Properties predicted by machine learning for possibly hypothetical materials (not calculations):

Compound & Space group & Case & Method & Remark & Result \\
\hline
CuGaTe2 & I-42d & (110) surface & ML-r2SCAN & - & ionization energy 4.88 eV \\
SrS3O10 & P21/c & (112) surface, from the bulk band edges & ML-r2SCAN & - & ionization energy 8.99 eV \\
Pm-3n Mo3Si(100) on P21212 Pd7Se4(010) & - & - & ML-r²SCAN+rVV10 & this method failed a lab check & work of separation W$_{sep}$ 3.61 J/m^2 \\
amorphous SnO$_2$–Ga$_2$O$_3$–SiO$_2$–ZnO (56.6 mol% SnO$_2$, 20.5 mol% Ga$_2$O$_3$, 13.3 mol% SiO$_2$, 9.6 mol% ZnO) & - & - & ML-r2SCAN & a learned potential made the glass & static dielectric constant 12.4 \\
cubic Al(111) on cubic KBr(100) & - & - & ML-r²SCAN+rVV10 with HSE06 band edges & this method failed a lab check & n-SBH 2.40 eV \\
crystalline V3NbC4 on amorphous Al2O3 with 4.5 O/nm² between them & - & - & ML-r2SCAN & a learned potential made the glass; this method failed a lab check & WF_eff 4.13 eV \\
YHf2Pd3 & P4/mmm & - & ML-r2SCAN & - & estimated band gap E$_g$ 0.00 eV \\
ordered AgGa$_{0.5}$Al$_{0.5}$O$_2$ & P$\bar{3}$m1, #164 & F$_{O}$ center & ML-r²SCAN with HSE06 band edges & further charges may be stable & ε(+1/0) − E$_v$ 2.37 eV \\